ML-r2SCAN+rVV10 gives AgIn2AsTe2 [Cc] (temperature: 300) a mean lattice thermal conductivity with one isotope of each element at 300 K by the Boltzmann equation in r2SCAN of 1.8 W/(m K). ML-r2SCAN gives CsCoS2(TeS4)·H2S [P21/c] a mean lattice thermal conductivity with one isotope of each element at 300 K by the Boltzmann equation in r2SCAN of 0.8 W/(m K). ML-r2SCAN+rVV10 gives Cs2RbBa6Pa3S15 [P-1] (at 300 K) an isotopically pure lattice thermal conductivity of 0.9 W/(m K). ML-r2SCAN predicts that Al10InFeH4O20 [C2] (at 300 K) has an isotopically pure lattice thermal conductivity of 14 W/(m K). ML-r2SCAN predicts that Sb3O3N [R-3m] (at 300 K) has an isotopically pure lattice thermal conductivity of 2.9 W/(m K). ML-r2SCAN+rVV10 predicts that Lu3Cd2Si2As7Se3 [R-3] (at 300 K) has an isotopically pure lattice thermal conductivity of 1.5 W/(m K). ML-r2SCAN+rVV10 gives Ga2Te2W6S13 [Imm2] (at 300 K) an isotopically pure lattice thermal conductivity of 24 W/(m K). ML-r2SCAN+rVV10 gives Mg4Se3Te [Pmn21] (at 300 K) an isotopically pure lattice thermal conductivity of 9 W/(m K). ML-r2SCAN predicts that RbNaSiO3 [Pna21] has a mean lattice thermal conductivity with one isotope of each element at 300 K by the Boltzmann equation in r2SCAN of 1.6 W/(m K). ML-r2SCAN predicts that chalcopyrite lithium gallium selenide has a mean lattice thermal conductivity with one isotope of each element at 300 K by the Boltzmann equation in r2SCAN of 10 W/(m K). ML-r2SCAN gives Sr3Y2Cu2PtO10 [C2/m] (at 300 K) an isotopically pure lattice thermal conductivity of 4 W/(m K). ML-r2SCAN predicts that CdZn7O8 [P3m1] has a mean lattice thermal conductivity with one isotope of each element at 300 K by the Boltzmann equation in r2SCAN of 17 W/(m K).